glassy Si0.81La0.19O0.818N0.725
functional: ML-r2SCAN meta-GGA
remark: a learned potential made the glass
static dielectric constant: 10.3

fcc rhodium metal, copper dissolved at low concentration
functional: ML-r2SCAN meta-GGA
impurity solution energy relative to its pure element: 0.30 eV

InxAl1−xAs (x = 0.625)/In0.0625Al0.9375As0.3125Sb0.6875 on a (001) GaAs0.125Sb0.875 substrate
functional: ML-HSE06 + SOC
remark: this method failed a lab check
Ec(In0.0625Al0.9375As0.3125Sb0.6875) - Ec(In0.625Al0.375As): 0.78 eV

(11-20)-oriented Li3Cu2Bi3 surface in No. 160
functional: ML-r²SCAN+rVV10
WF: 4.08 eV

SrV3O8 in No. 11
functional: ML-r²SCAN, quasi-harmonic to first order
mean linear thermal expansion coefficient at 300 K from r2SCAN: 8.5 ppm/K

(001)-oriented TaMo7 surface in No. 71
functional: ML-RPBE
CO adsorption energy (RPBE): -1.70 eV

glassy 68.8ZrO2-23.7MgO-7.5Nb2O5 (mol%)
functional: ML-r²SCAN+rVV10
remark: a learned potential made the glass
energy of formation ΔEf: -3.41 eV/atom

lead monoxide in No. 129, lead diffusion via vacancies, ion charge: 2, path: the easiest
functional: ML-HSE06 on a learned potential's paths
diffusion barrier: 1.06 eV